LuCrO4Cl (space group C2/m), (001) surface / an ML model of the study of adsorption in HSE06+D4 (starting from r2SCAN's structures) / HSE06-D4 adsorption energy of CH<sub>3</sub>: 0.55 eV
ZnCeBa<sub>2</sub>S<sub>5</sub> (space group Cmc2<sub>1</sub>, No. 36) / ML-r2SCAN+rVV10 / hole effective mass: 1.70 m0
CaHgSi2As4 (space group I-4) / ML-HSE06 with spin-orbit coupling / predicted electronic band gap: 0.99 eV
In<sub>0.81</sub>W<sub>0.12</sub>Ga<sub>0.07</sub>O<sub>1.68</sub> glass / ML-r²SCAN (remark: a learned potential made the glass) / total dielectric constant (electronic + ionic): 17.0
amorphous SiO2/HfO2 with an oxide layer of 75% Ti and 25% Ra / ML-r²SCAN (remark: a learned potential made the glass; this method failed a lab check; the HfO2 is largely crystalline) / threshold-voltage change (ΔV<sub>TH</sub>): -0.479 V
Sr8Au3Si12 (space group Cmm2) / ML-r²SCAN / bulk modulus B<sub>0</sub>: 62 GPa
H<sub>14</sub>N<sub>21</sub>O<sub>7</sub>Si<sub>58</sub> glass (ρ = 2.292 g/cm³) / ML-r2SCAN+rVV10 (remark: a learned potential made the glass) / modulus of elasticity: 109 GPa
H<sub>4</sub>N<sub>8</sub>Si<sub>80</sub>W<sub>8</sub> glass (ρ = 2.535 g/cm³) / ML-r2SCAN+rVV10 (remark: a learned potential made the glass) / modulus of elasticity: 135 GPa
junction between β-Ga<sub>1.75</sub>In<sub>0.25</sub>O<sub>3</sub> and β-AlGaO<sub>3</sub>, (001) orientation, at the in-plane lattice constant of β-Al<sub>0.75</sub>Ga<sub>1.25</sub>O<sub>3</sub> / an ML model of a dielectric-dependent hybrid with spin–orbit coupling (remark: this method failed a lab check) / VBO (β-In<sub>0.25</sub>Ga<sub>1.75</sub>O<sub>3</sub> relative to β-AlGaO<sub>3</sub>): 0.18 eV
Cr<sub>2</sub>Y<sub>12</sub>KTe<sub>4</sub>Se<sub>21</sub> (space group Cmmm, No. 65) / ML-HSE / predicted electronic band gap: 0.00 eV
NbSe<sub>2</sub>–single-layer ZrS<sub>2</sub> interface / ML-r2SCAN+rVV10 / unrelaxed W<sub>sep</sub>: 0.25 J/m2
Ir<sub>2</sub>Mg<sub>3</sub>Sr<sub>2</sub>B<sub>4</sub> (space group Fmmm, No. 69) / ML-r²SCAN / bulk modulus B<sub>0</sub>: 79 GPa
TiYO<sub>x</sub>N<sub>y</sub> glass (Ti:Y = 69:31, O:N = 50:50) / ML-r2SCAN+rVV10 (remark: a learned potential made the glass) / modulus of elasticity: 141 GPa
OsSbS (space group P2<sub>1</sub>/c, No. 14) / ML-HSE / predicted electronic band gap: 1.81 eV
Sr6Mg23Mn3InCu24 (space group P4mm) / ML-r²SCAN / predicted electronic band gap: 0.00 eV
Ga<sub>8</sub>Zn<sub>2</sub>Cu (space group P1, No. 1) / ML-r²SCAN / shear elastic modulus: 19.1 GPa